Ga(010) on Ti2N(101) (anti-rutile structure)
functional: ML-r2SCAN+rVV10
remark: this method failed a lab check
work of separation: 2.6 J/m²